PbSnO3/CaSnO3 on PbTiO3(001) / an ML model of a dielectric-dependent hybrid with spin–orbit coupling (remark: this method failed a lab check) / valence band discontinuity ΔE$_v$ (positive if higher in the first layer): 1.27 eV
P42/mnm RuO2(100) on P42/mnm MgF2(101) / ML-r2SCAN+rVV10 with HSE06 band edges (remark: this method failed a lab check) / Schottky barrier height for electrons: 4.59 eV
V$_4$NiPd$_3$F$_{30}$ (space group No. 81) / ML-r2SCAN+U+rVV10 / modulus of elasticity in shear: 17.4 GPa
ScMgCuPt (space group No. 216) / ML-r2SCAN / predicted band-gap energy: 0.00 eV
a-In$_{0.9}$Sm$_{0.1}$O$_{1.5}$/GaN insulator-semiconductor interface / ML-r2SCAN with hybrid band edges (remark: a learned potential made the glass; this method failed a lab check; 4f levels left out) / electron injection barrier: -1.47 eV
Y$_2$(O$_2$)$_3$ (space group No. 167) / ML-r2SCAN / static dielectric constant κ: 13.6
amorphous (SiO$_2$)$_{0.758}$(Al$_2$O$_3$)$_{0.124}$(Y$_2$O$_3$)$_{0.118}$ / ML-r2SCAN+rVV10 (remark: a learned potential made the glass) / mass density: 3.00 g/cm3
Ba$_3$PtZrS$_6$ (space group No. 9), Cl-for-S substitution, defect formation energy minimized over growth conditions / ML-r2SCAN+rVV10 with HSE06 band edges (remark: further charges may be stable) / E$_{form}$ (E$_F$ at midgap): 0.86 eV